We used a machine-learned model to estimate what the named method would give for every value below; these are not calculations or measurements. Some random noise has been added.

Density functional theory with ML-r2SCAN puts the bulk-to-interface segregation energy for the Ta2C/Ge(111) interface with an interstitial Cl atom (remark: an idealized interface) at -2.3 eV.
ML-HSE06 | a single Re atom replacing Ge adjacent to the Bi-on-Si substitution in SiGe (F-43m) | neutral complex binding energy | 1.0 eV
For the Cu(111)/β-gallia-type Ga2O3(010) interface with 10.2 atoms of B per square nanometre (remark: not checked against measurements), ML-r2SCAN gives the relaxed interfacial work of separation as about 1.7 J/m2.
We report the ML-r2SCAN segregation energy per dopant atom for Ni at an interstitial site at the SiGe(110) face beneath a layer of WSi2 (MoSi2 type) (remark: an idealized interface) as -1.5 eV.
The neutral-state binding energy obtained with ML-HSE06 for Si (Fd-3m) with Sn on a host lattice site sitting right next to O on the Si sublattice is about 0.6 eV.
